Estimates for ideal, clean interfaces

titanium aluminide (101) grown on pentamolybdenum trisilicide (110) by surrogate r2SCAN+rVV10 → work of separation 3.91 J/m²
nickel monoaluminide (111) grown on Rb₂HgO₂(001) by surrogate r2SCAN+rVV10 (remark: this method failed a lab check: work of separation) → work of separation 0.37 J/m²
I4/mcm Ta2Si(101) on C2/m Ni3Sn4(001) by surrogate r2SCAN+rVV10 → work of separation 2.85 J/m²
P63mc Ru7B3(10-10) on Pm-3m HoTl(100) by surrogate r2SCAN+rVV10 → work of separation 4.44 J/m²
scandium monosilicide (001) grown on SrTl(111) by surrogate r2SCAN+rVV10 → work of separation 1.45 J/m²
C2/c SnNb2O6(100) on P63/mmc Al5C3N(0001) by surrogate r2SCAN+rVV10 → work of separation 0.39 J/m²
hafnium germanate (001) grown on chromia(101̄1) by surrogate r2SCAN+rVV10 → work of separation 1.83 J/m²
Ibam Ti6Ge5(010) on P63mc GaN(11-20) by surrogate r2SCAN+rVV10 (remark: this method failed a lab check: work of separation) → work of separation 2.47 J/m²
titanium monoxide (001) grown on beryllium(0001) by surrogate r2SCAN+rVV10 → work of separation 2.44 J/m²
tantalum triselenide (001) grown on lanthanum dihydride (111) by surrogate r2SCAN+rVV10 → work of separation 1.86 J/m²
Ca₂PI(0001) grown on hexagonal boron nitride (0001) by surrogate r2SCAN+rVV10 → work of separation 0.18 J/m²
yttrium oxyorthogermanate (101̄) grown on HgCdO₂(100) by surrogate r2SCAN+rVV10 → work of separation 0.9 J/m²
holmium(101̄0) grown on sodium lutetium sulfide (101̄4) by surrogate r2SCAN+rVV10 (remark: this method failed a lab check: work of separation) → work of separation 1.12 J/m²
lead selenide (100) grown on MgSe₂(100) by surrogate r2SCAN+rVV10 → work of separation 0.71 J/m²
hexagonal gallium nitride (101̄0) grown on AlInN₂(110) [wurtzite (10-10)] by surrogate r2SCAN+rVV10 → work of separation 3.73 J/m²
platinum diselenide (0001) grown on iridium oxide (101) by surrogate r2SCAN+rVV10 → work of separation 0.65 J/m²